Task: estimate the ML-DFT (r2SCAN) result for a film of Fe3Os on a-HfSiO4 (remark: a learned potential made the glass; this method failed a lab check).
Answer: eWF 4.52 eV

Task: estimate the ML-DFT (r2SCAN) result for a film of Re3Ta on a-HfO2 (remark: a learned potential made the glass; this method failed a lab check).
Answer: eWF 3.94 eV

Task: estimate the ML-DFT (r2SCAN) result for a film of largely disordered La3Hf on a-HfO2 (remark: a learned potential made the glass; this method failed a lab check).
Answer: eWF 3.33 eV

Task: estimate the ML-DFT (r2SCAN) result for a film of AlZr on a-ZrO2, with 7 O/nm² at the interface (remark: a learned potential made the glass; this method failed a lab check).
Answer: eWF 3.63 eV

Q: What does ML-DFT (r2SCAN) give for a film of Ti3Ru on a-ZrO2, with 4.5 O/nm² at the interface (remark: a learned potential made the glass; this method failed a lab check)?
A: The eWF is 3.68 eV.

Task: estimate the ML-DFT (r2SCAN) result for crystalline Ir3Ag on amorphous ZrO2 (remark: a learned potential made the glass; this method failed a lab check).
Answer: eWF 4.80 eV

Task: estimate the ML-DFT (r2SCAN) result for a film of BiFe on a-ZrO2 (remark: a learned potential made the glass; this method failed a lab check).
Answer: eWF 4.40 eV

Task: estimate the ML-DFT (r2SCAN) result for a film of Ca3Sc on a-Al2O3 (remark: a learned potential made the glass; this method failed a lab check).
Answer: eWF 3.27 eV